Surrogate-model predictions

Task: estimate the surrogate HSE06 result for a defect pair of a Li atom occupying a Zr lattice site and interstitial F in monoclinic ZrO$_2$ (remark: shallow levels aren't counted).
Answer: (−2/−4) level relative to the valence band maximum 2.44 eV